Estimates for ideal, clean interfaces

Q: What does surrogate r2SCAN+rVV10 give for Pm-3m VTc(100) on Fm-3m DyH2(110)?
A: The work of interfacial separation is 2.68 J/m2.

Task: estimate the surrogate r2SCAN+rVV10 result for a HfO2(001) [Pbca]/KI(100) [Fm-3m] stack.
Answer: work of interfacial separation 0.46 J/m2

Task: estimate the surrogate r2SCAN+rVV10 result for a HfC(100) [Fm-3m]/MoSi2(110) [I4/mmm] stack.
Answer: work of interfacial separation 2.64 J/m2

Q: What does surrogate r2SCAN+rVV10 give for a MnPd(110) [P4/mmm]/CuInSe2(110) [I-42d] stack (remark: this method failed a lab check: work of separation)?
A: The work of interfacial separation is 1.62 J/m2.

Task: estimate the surrogate r2SCAN+rVV10 result for a HoTe(100) [Fm-3m]/NdHg(110) [Pm-3m] stack.
Answer: work of interfacial separation 1.33 J/m2

Task: estimate the surrogate r2SCAN+rVV10 result for F-43m GaSb(111)A on Pnma MgB4(100).
Answer: work of interfacial separation 0.82 J/m2

Q: What does surrogate r2SCAN+rVV10 give for a Co2FeAl(110) [Fm-3m]/PrHg(100) [Pm-3m] stack?
A: The work of interfacial separation is 3.16 J/m2.

Task: estimate the surrogate r2SCAN+rVV10 result for a NiSi(011) [Pnma]/MgGeN2(100) [Pna21] stack (remark: this method failed a lab check: work of separation).
Answer: work of interfacial separation 3.01 J/m2

Q: What does surrogate r2SCAN+rVV10 give for Fm-3m ScSb(100) on P42/mnm CoF2(101) (remark: this method failed a lab check: work of separation)?
A: The work of interfacial separation is 0.89 J/m2.

Task: estimate the surrogate r2SCAN+rVV10 result for a MgBe2N2(0001) [P-3m1]/ZnTiO3(0001) [R-3] stack.
Answer: work of interfacial separation 1.88 J/m2

Q: What does surrogate r2SCAN+rVV10 give for Pnnm Ti2Se(100) on I41/amd Sn(101)?
A: The work of interfacial separation is 2.36 J/m2.

Task: estimate the surrogate r2SCAN+rVV10 result for a TiN(100) [Fm-3m]/Pm(0001) [P63/mmc] stack.
Answer: work of interfacial separation 1.78 J/m2

Q: What does surrogate r2SCAN+rVV10 give for a SrNb4O6(001) [P4/mmm]/NaMgAs(001) [P4/nmm] stack (remark: this method failed a lab check: work of separation)?
A: The work of interfacial separation is 1.71 J/m2.

Q: What does surrogate r2SCAN+rVV10 give for a ScPt3(100) [Pm-3m]/NiB(111) [Cmcm] stack?
A: The work of interfacial separation is 3.82 J/m2.

Task: estimate the surrogate r2SCAN+rVV10 result for a Pt2Ge3(100) [Pnma]/Re(10-10) [P63/mmc] stack.
Answer: work of interfacial separation 3.54 J/m2

Q: What does surrogate r2SCAN+rVV10 give for a Ti8C5(01-12) [R-3m]/KGa3(112) [I-4m2] stack (remark: this method failed a lab check: work of separation)?
A: The work of interfacial separation is 2.02 J/m2.